Machine-learning estimates for materials that may not exist (not first-principles results):

Y4BiTeSe2(001) surface in P2/m, monoclinic / ML-r2SCAN+rVV10 / work function: 4.00 eV
SrAgScSe2O in Cmcm, Se on O's site, in the growth that favours it most / ML-r2SCAN with HSE06 band edges (remark: further charges may be stable) / formation energy with Fermi level in mid gap: 2.64 eV
non-crystalline (SnO2)0.895(La2O3)0.105 / ML-r2SCAN+rVV10 (remark: a learned potential made the glass) / density: 6.47 g/cm³
GaOF(110) surface in Pmn21, orthorhombic, from the bulk band edges / ML-HSE06 / ionization potential: 9.24 eV
Nb-terminated Nb2AlC(0001)–cobalt(0001) interface / ML-r2SCAN+rVV10 (remark: this method failed a lab check) / work of separation: 5.12 J/m²
YPO4 in P21/c, monoclinic / ML-r2SCAN / electronic permittivity by r2SCAN: 3.25
non-crystalline Ge47S53 / ML-r2SCAN+D3 (remark: a learned potential made the glass) / predicted gap without tail states: 1.80 eV
Ca3PdBi3 in C2/m, (11-3) surface / ML-r2SCAN / work function: 3.74 eV